A fitted model's guesses:

| crystal | space group | case | method | ionization potential [eV] |
|---|---|---|---|---|
| orthorhombic LiNOZr(111) slab | Pnma | from the bulk band edges | ML-r²SCAN | 4.49 |
| Ba14Hf3In2B12O41 | R-3 | (31-42) surface, from the bulk band edges | ML-HSE06 | 6.22 |
| trigonal O$_3$Ra$_2$Sr(10$\bar{1}$2) slab | P$\bar{3}$m1 | from the bulk band edges | ML-r²SCAN | 3.34 |
| C11H9ClN4OS2 | P-1 | (11-1) surface, from the bulk band edges | ML-r2SCAN+rVV10 | 5.64 |
| orthorhombic AlBCaO$_4$(110) slab | Ccc2 | from the bulk band edges | ML-r²SCAN | 6.38 |
| monoclinic B$_5$BeLaO$_{10}$(10$\bar{2}$) slab | P2$_1$/c | from the bulk band edges | ML-HSE06 | 8.29 |
| orthorhombic CuS$_3$ScSr(011) slab | Cmcm | from the bulk band edges | ML-r²SCAN | 5.43 |
| MgInAlS4 | Cmcm | (010) surface, from the bulk band edges | ML-HSE06 | 7.58 |